At the ML-DFT-r2SCAN level, HfTiAuFe (#99) shows an imaginary part of the dielectric function at 633 nm of 18.
According to ML-DFT-r2SCAN, Y4Ni13C4 (Cmmm) has an imaginary part of the dielectric function at 633 nm of 19.
According to ML-DFT-r2SCAN, La3Cu4As4 (#71) has an imaginary part of the dielectric function at 633 nm of 16.
At the ML-DFT-r2SCAN level, Ti2AuSn3 (#166) shows an imaginary part of the dielectric function at 633 nm of 22.
At the ML-DFT-r2SCAN level, LuFeCo4 (#216) shows an imaginary part of the dielectric function at 633 nm of 24.
At the ML-DFT-r2SCAN level, CuGeAs2 (#122) shows an imaginary part of the dielectric function at 633 nm of 6.
According to ML-DFT-r2SCAN, HfMo3WC3 (#6) has an imaginary part of the dielectric function at 633 nm of 23.
According to ML-DFT-r2SCAN, CoPt5Sb (P4/mmm) has an imaginary part of the dielectric function at 633 nm of 33.
According to ML-DFT-r2SCAN, Rh6GeAu2 (#12) has an imaginary part of the dielectric function at 633 nm of 29.
According to ML-DFT-r2SCAN, Hf4Co3Ir (#166) has an imaginary part of the dielectric function at 633 nm of 15.
According to ML-r2SCAN+rVV10, BaSrTc2Sb2 (#164) has an imaginary part of the dielectric function at 633 nm of 13.
According to ML-DFT-r2SCAN, Y2Cu7Zn3 (#10) has an imaginary part of the dielectric function at 633 nm of 7.
At the ML-DFT-r2SCAN level, La3NpNi4Pt4O12 (P-4m2) shows an imaginary part of the dielectric function at 633 nm of 5.
At the ML-DFT-r2SCAN level, Zr15Al4Pd5 (#14) shows an imaginary part of the dielectric function at 633 nm of 23.
At the ML-r2SCAN+rVV10 level, Dy3As2Se (#71) shows an imaginary part of the dielectric function at 633 nm of 3.
According to ML-DFT-r2SCAN, ErAgIn (P-62m) has an imaginary part of the dielectric function at 633 nm of 18.
At the ML-DFT-r2SCAN level, In4Au3As (#166) shows an imaginary part of the dielectric function at 633 nm of 23.
According to ML-DFT-r2SCAN, Ho2Ag4Al3In (#115) has an imaginary part of the dielectric function at 633 nm of 10.
According to ML-DFT-r2SCAN, SrLa2Ag2Al2 (#166) has an imaginary part of the dielectric function at 633 nm of 19.
At the ML-DFT-r2SCAN level, BiSn2O4 (#88) shows an imaginary part of the dielectric function at 633 nm of 2.
According to ML-DFT-r2SCAN, TiReAsOs (#12) has an imaginary part of the dielectric function at 633 nm of 27.
At the ML-DFT-r2SCAN level, La3Zn2PdSn3 (P-62m) shows an imaginary part of the dielectric function at 633 nm of 23.
According to ML-DFT-r2SCAN, Y16MgSc7Al48 (Immm) has an imaginary part of the dielectric function at 633 nm of 27.
According to ML-DFT-r2SCAN, Sc3InAg2N (#139) has an imaginary part of the dielectric function at 633 nm of 16.